Estimates, from a fitted model

For each compound: ML-estimated work function φ [electron volts]; ML-estimated bulk modulus B [GPa]; ML-estimated heat of formation [eV per atom]
hexagonal Co₀.₉₉Fe₀.₀₁ (No. 194): 5.0 189 -0.02
Pb0.35Os0.3325Fe0.0175In0.3Te: 4.7 36.7 -0.23
CrGeS₄: 5.1 31.5 -0.61
AsDyS3: 5.0 49.0 -1.25
PbBi1.83Sb0.17Te4: 5.1 38.3 -0.23
GdSn₀.₉₈Ge₁.₀₂: 4.1 69 -0.69
BrCSN: 5.1 10.3 0.30
Cs₉Er₂As₅: 2.0 17.8 -0.72
CsFe₂Ir₂: 2.3 79 0.00
HgS3: 5.3 20.7 -0.11
SSe₂: 4.9 13.5 0.00
CrAsS4 (C2/m): 4.9 27.6 -0.44
Mo0.9W0.1: 4.5 273 -0.02
LiMn₂S₄: 5.3 54 -0.93
cubic BaZr₆ (No. 221): 2.9 59 0.01
Mg₀.₈₄Fe₀.₁₆S: 4.3 72 -1.52